Machine-learning estimates, not calculations

| formula | symmetry | case | theory | remark | result |
|---|---|---|---|---|---|
| B3 AlAs | - | rhenium-boron pair (Re_Al–B_Al) | estimated HSE06 | shallow levels aren't counted | (-/0) CTL above the VBM 1.9 eV |
| HfO2 (hafnium oxide) | Pca2_1, #29 | strontium-aluminum pair (Sr_Hf–Al_Hf) | surrogate HSE06 | - | E_bind for neutral defects (isolated defects minus complex) 1.45 eV |
| cubic O3Y2 | - | titanium-fluorine pair (Ti_Y–F_O) | ML-estimated HSE06 | shallow levels aren't counted | (0/+) CTL above the VBM 4.61 eV |
| 4H-CSi | - | iron-platinum pair (Fe_i–Pt_Si) | surrogate HSE06 | shallow levels aren't counted | (-/0) CTL above the VBM 2.15 eV |
| diamond cubic Si | Fd-3m, #227 | vacancy-rhenium pair (V_Si–Re_Si) | surrogate HSE06 | - | E_bind for (Re_Si–V_Si) (q = +2) formed from Re_Si (q = +2) + V_Si (q = 0) (isolated defects minus complex) 2.24 eV |
| HfZrO4 | Pc | Ga on Hf's site next to Mn on Zr's site, an ordered alloy | ML-predicted HSE06 | shallow levels aren't counted | (4-/3-) CTL above the VBM 4.73 eV |
| wurtzite AlN | P6_3mc, #186 | silver-silver pair (Ag_Al–Ag_Al) | ML-predicted HSE06 | - | E_bind for (Ag_Al–Ag_Al) (q = -3) formed from Ag_Al (q = -2) + Ag_Al (q = -1) (isolated defects minus complex) -0.52 eV |
| molybdenite (MoS2) | P6_3/mmc, #194 | vacancy-niobium pair (V_S–Nb_Mo) | ML-estimated HSE06 | - | E_bind for E_F at midgap (isolated defects minus complex) 0.06 eV |
| cuprite Cu2O | Pn-3m, #224 | Be_i migration, q = +2 | ML-HSE06 | - | migration barrier 0.65 eV |
| monoclinic O2Zr | P2_1/c, #14 | diffusion of zirconium-site aluminum via zirconium vacancies, q = -5 | estimated HSE06 | - | migration barrier 2.26 eV |
| hexagonal La2O3 | P-3m1, #164 | nitrogen-fluorine pair (N_i–F_O) | surrogate HSE06 | - | E_bind for neutral defects (isolated defects minus complex) 2.79 eV |
| corundum Al2O3 | R-3c, #167 | diffusion of aluminum-site nickel via aluminum vacancies, q = -2 | ML-estimated r2SCAN | - | migration barrier 2.51 eV |
| ZrSiO4 | I41/amd | C on O's site next to Sb on Zr's site | estimated HSE06 | - | E_bind for neutral defects (isolated defects minus complex) 2.64 eV |
| zinc-blende AsB | F-43m, #216 | Mn_i migration, q = +2 | ML-r2SCAN | - | migration barrier 1.77 eV |
| wurtzite BeO | P63mc | Zn on Be's site next to interstitial Ni | ML-HSE06 | - | E_bind for (Zn_Be–Ni_i) (q = +1) formed from Zn_Be (q = 0) + Ni_i (q = +1) (isolated defects minus complex) 0.26 eV |
| zinc-blende SiGe | F-43m | Zn on Ge's site next to interstitial O, an ordered alloy | estimated HSE06 | - | E_bind for neutral defects (isolated defects minus complex) 0.26 eV |
| zinc-blende GaAs | F-43m | Ga on As's site next to Mg on Ga's site | ML-estimated HSE06 | - | E_bind for neutral defects (isolated defects minus complex) 0.9 eV |
| InGaZnO4 (indium gallium zinc oxide) | P2/m, #10 | zirconium-arsenic pair (Zr_Zn–As_O), an ordered alloy | surrogate HSE06 | shallow levels aren't counted | (5+/7+) CTL above the VBM 0.41 eV |
| 2H-WS2 | P63/mmc | Ga on W's site next to Sn on W's site | ML-HSE06 | - | E_bind for (Ga_W–Sn_W) (q = -4) formed from Ga_W (q = -2) + Sn_W (q = -2) (isolated defects minus complex) -1.58 eV |
| α-OSn | - | zinc-carbon pair (Zn_Sn–C_O) | ML-predicted HSE06 | - | E_bind for (C_O–Zn_Sn) (q = +3) formed from C_O (q = +4) + Zn_Sn (q = -1) (isolated defects minus complex) 2.77 eV |
| rock-salt CTi | Fm-3m, #225 | diffusion of carbon-site palladium via carbon vacancies | estimated r2SCAN | - | migration barrier 4.82 eV |
| wurtzite OZn | - | beryllium-silver pair (Be_Zn–Ag_Zn) | ML-predicted HSE06 | - | E_bind for E_F at the CBM (isolated defects minus complex) 0.2 eV |
| garnet Al5O12Y3 | Ia-3d, #230 | Ru_i migration, q = +2 | surrogate r2SCAN | - | migration barrier 1.43 eV |
| zinc-blende InP | F-43m, #216 | Nb_i migration, q = +3 | ML-predicted r2SCAN | - | migration barrier 1.64 eV |